Output of a DFT surrogate

amorphous Nb54Ta46 oxide was studied in ML-r2SCAN with HSE06's shift (remark: a learned potential made the glass; this method failed a lab check), where its index of refraction (n) for 633 nm light equals 2.12.